Ti2CCl2/1L α-In2Se3 (tetrahedral In down) by ML-r2SCAN+rVV10 with HSE06 band edges (remark: this method failed a lab check) => Schottky barrier Φn 0.72 eV
amorphous 95.8ZrO2-4.2Ta2O5 (mol%) by ML-r2SCAN+rVV10 (remark: a learned potential made the glass) => formation energy E_f -3.61 eV per atom
amorphous SiO2/HfO2 with a mixed-oxide dipole layer (50% Tc, 50% V, 3.6×10¹⁴ cations/cm²) by ML-DFT (r2SCAN) (remark: a learned potential made the glass; this method failed a lab check; the HfO2 is largely crystalline) => threshold voltage shift -0.220 V
ordered Rb0.5K0.5F (P63/mmc) by ML-hybrid DFT (HSE06) => predicted energy gap 7.81 eV